Surrogate-model predictions

Q: What does ML-predicted r2SCAN+rVV10 give for ThOTe(001)/RbCaF$_3$(100)?
A: The ideal work of separation (W$_{sep}$) is 0.3 J m-2.

Task: estimate the ML-predicted r2SCAN+rVV10 result for GeSe(100)/Bi$_2$O$_2$Te(101).
Answer: ideal work of separation (W$_{sep}$) 0.4 J m-2

Task: estimate the ML-predicted r2SCAN+rVV10 result for Zr$_3$GeO$_8$(001)/InTaO$_4$(010).
Answer: ideal work of separation (W$_{sep}$) 2.4 J m-2

Q: What does ML-predicted r2SCAN+rVV10 give for Pt$_2$Si$_3$(0001)/Mo(111)?
A: The ideal work of separation (W$_{sep}$) is 4.5 J m-2.

Task: estimate the ML-predicted r2SCAN+rVV10 result for BaTi$_2$O$_5$(10-1)/Y$_2$Si$_2$O$_7$(110).
Answer: ideal work of separation (W$_{sep}$) 1.4 J m-2

Q: What does ML-predicted r2SCAN+rVV10 give for Ti$_3$Al(0001)/TaN(10-10) (P-62m)?
A: The ideal work of separation (W$_{sep}$) is 5.8 J m-2.

Q: What does ML-predicted r2SCAN+rVV10 give for VIr$_3$(110)/Ca(100)?
A: The ideal work of separation (W$_{sep}$) is 3 J m-2.

Task: estimate the ML-predicted r2SCAN+rVV10 result for LaCuOS(102)/AgLaOS(102).
Answer: ideal work of separation (W$_{sep}$) 1.7 J m-2

Task: estimate the ML-predicted r2SCAN+rVV10 result for Cu(100)/AlPO$_4$(0001) (remark: this method failed a lab check: work of separation).
Answer: ideal work of separation (W$_{sep}$) 1.2 J m-2

Q: What does ML-predicted r2SCAN+rVV10 give for Pm-3m TiRe(100) on I4/mmm Gd2BiO2(103)?
A: The ideal work of separation (W$_{sep}$) is 2.7 J m-2.

Q: What does ML-predicted r2SCAN+rVV10 give for I-42d CuAlTe2(001) on P-3m1 Mg3Sb2(10-11)?
A: The ideal work of separation (W$_{sep}$) is 0.3 J m-2.

Q: What does ML-predicted r2SCAN+rVV10 give for hexagonal CdS(11-20)/Zr$_3$GeO$_8$(001)?
A: The ideal work of separation (W$_{sep}$) is 0.7 J m-2.